Machine-learned estimates follow: all values approximate what the named method would give, and none is a calculation or measurement. Some random noise has been added.

If ML-predicted HSE06 is used for a cluster of one Si and one Al substituted next to a vacancy in Ge (Fd-3m) (remark: all defects neutral), the resulting total cluster binding energy is about 1.0 eV.
Question: For the N_Ge substitutional defect and an extra Mn atom between lattice sites side by side in Ge (Fd-3m), what is the neutral-pair binding energy in ML-predicted HSE06? Answer: 3.1 eV.
The relaxed work of separation for a layer of Ir(111) on a substrate of rock salt-type TiN(110) with an amount of F equivalent to 0.40 ML sandwiched between them (remark: not checked against measurements), according to ML-predicted r2SCAN, is 0.0 J/m².
For an interstitial Fe atom and the Sr_Si substitutional defect side by side in SiGe, ordered as zinc blende (the real alloy is random) (remark: all defects neutral), ML-predicted HSE06 gives the defect-defect binding energy as 2.1 eV.
Entry for the Au_i defect adjacent to Si occupying one As site in InGaAs2: ML-predicted HSE06 association energy (energy released on pairing, with all species neutral) = about 0.91 eV.
The dopant segregation energy (positive if the dopant prefers the semiconductor interior to every interface site) obtained with ML-predicted r2SCAN for the Mg-on-Si substitution located at the Si(001)/Yb boundary (remark: an idealized interface) is about -2.9 eV.
For reference, the ML-predicted HSE06 neutral-state binding energy for SiGe, ordered as zinc blende (the real alloy is random) containing Be at a site normally held by Si and a single Fe interstitial as nearest neighbours is 1.59 eV.
The ML-predicted HSE06 data give the binding energy (cost of moving the two defects far apart, all species neutral) for cubic BN in which the V_N defect has captured Zr at an interstitial site as about 7.15 eV.
For the energy of segregation (dopant at the optimal interface site minus dopant in the semiconductor) for an extra Zr atom between lattice sites at an interface site in the VN/Si(110) stack (remark: an idealized interface), the ML-predicted r2SCAN value is about -2.4 eV.
Note that the ML-predicted HSE06 pair binding energy (energy of the isolated neutral defects minus that of the neutral pair) for the Sc_i defect with the Cl_i defect as its nearest neighbour in SnO2 is 2.84 eV.
